# A fitted model's guesses for possibly hypothetical materials (not calculations)

Task: estimate the ML-r2SCAN result for Nd₃Ga₃Fe₃Ni₂Mo (P4mm, #99).
Answer: B 89 GPa

Q: What does ML-r²SCAN+rVV10 give for K₅CuO₂Se (P4/mmm, #123)?
A: The E_coh with spin-orbit coupling is 3.15 eV per atom.

Q: What does ML-r2SCAN give for MgGaAu₃ (Amm2, #38)?
A: The lowest volume plasmon energy Ep is 10.3 eV.

Task: estimate the ML-r²SCAN+U result for Ce2PoO4Te (Pbcm).
Answer: vibrational free energy at 298 K -5 meV/atom